Surrogate-model predictions

When R-3m KErS2(10-14) on R3m GeTe(11-20) is calculated with ML-r²SCAN+rVV10, the work per unit area to separate the interface into two free surfaces is 0.5 J m-2.

When Cmmm BiTi8O7(010) on Fdd2 Ba3P4(010) is calculated with ML-r²SCAN+rVV10 (remark: this method failed a lab check: work of separation), the work per unit area to separate the interface into two free surfaces is 1.2 J m-2.